Surrogate-model predictions

ML-estimated r2SCAN+rVV10 predicts that I-4 Ni3P(101) on I4/mcm Ta2Ni(110) has a work of separation W$_{sep}$ of 4.9 J/m².
ML-estimated r2SCAN+rVV10 gives barium bromide (001) (Pnma) covered by Ta$_2$Ni(110) (I4/mcm) (remark: this method failed a lab check: work of separation) a work of separation W$_{sep}$ of 1.2 J/m².
ML-estimated r2SCAN+rVV10 gives praseodymium oxyselenide (01$\bar{1}$1) (P$\bar{3}$m1) covered by RbLuSe$_2$(10$\bar{1}$1) (R$\bar{3}$m) a work of separation W$_{sep}$ of 0.7 J/m².
ML-estimated r2SCAN+rVV10 gives LaRh(111) (Cmcm) covered by Ti$_3$InN(110) (Pm$\bar{3}$m) a work of separation W$_{sep}$ of 3.1 J/m².
ML-estimated r2SCAN+rVV10 predicts that calcium cyanamide (11$\bar{2}$0) (R$\bar{3}$m) covered by Cu$_6$Sn$_5$(110) (C2/c) (remark: this method failed a lab check: work of separation) has a work of separation W$_{sep}$ of 0.8 J/m².
ML-estimated r2SCAN+rVV10 gives thorium(110) (Fm$\bar{3}$m) covered by Cu$_{15}$Si$_4$(110) (I$\bar{4}$3d) a work of separation W$_{sep}$ of 3.3 J/m².
ML-estimated r2SCAN+rVV10 gives molybdenum monoboride (001) (I4$_1$/amd) covered by PdHg(101) (P4/mmm) a work of separation W$_{sep}$ of 2.6 J/m².
ML-estimated r2SCAN+rVV10 gives I4/m Ti4O5(100) on F-43m GaAs(111)B (remark: this method failed a lab check: work of separation) a work of separation W$_{sep}$ of 2.1 J/m².
ML-estimated r2SCAN+rVV10 predicts that bismuth oxychloride (001) (P4/nmm) covered by erbium arsenide (100) (Fm$\bar{3}$m) (remark: this method failed a lab check: work of separation) has a work of separation W$_{sep}$ of 0.7 J/m².
ML-estimated r2SCAN+rVV10 gives the aluminum(001)/Co2Si-structured dinickel silicide (101) interface (remark: this method has passed no lab check, and failed one on pairs that react) a work of separation W$_{sep}$ of 3.2 J/m².
ML-estimated r2SCAN+rVV10 gives PrPt$_2$(100) (Fd$\bar{3}$m) covered by Zr$_5$Al$_3$C(10$\bar{1}$0) (P6$_3$/mcm) a work of separation W$_{sep}$ of 3.4 J/m².
ML-estimated r2SCAN+rVV10 predicts that NbGa$_3$(001) (I4/mmm) covered by iridium(110) (Fm$\bar{3}$m) has a work of separation W$_{sep}$ of 4.9 J/m².